ML-HSE06 + SOC gives the In0.875Al0.125As/In0.4375Al0.5625As0.5Sb0.5 heterojunction grown on Al0.9375Ga0.0625Sb(001) (remark: this method failed a lab check) a ΔE_v (In0.875Al0.125As relative to In0.4375Al0.5625As0.5Sb0.5) of -0.10 eV.

ML-HSE06 + SOC gives the In0.1875Ga0.8125N/Al0.625Ga0.375N heterojunction grown on Al0.25Ga0.75N(0001) (remark: this method failed a lab check) a ΔE_v (In0.1875Ga0.8125N relative to Al0.625Ga0.375N) of 0.68 eV.